Estimates for ideal, clean interfaces

crystal  functional  remark  work of separation [J/m²]
cubic TaN(100) on top of orthorhombic Zr3AlN(010)  ML-estimated r2SCAN+rVV10  -  3.4
B2 TiRe(100) on top of delafossite PtCoO2(0001)  ML-estimated r2SCAN+rVV10  -  6.4
cubic ZnGa2O4(100) on top of cubic Rb2Te(110)  ML-estimated r2SCAN+rVV10  -  0.94
tetragonal FePd(101) on top of tetragonal PrOBr(001)  ML-estimated r2SCAN+rVV10  this method failed a lab check: work of separation  0.48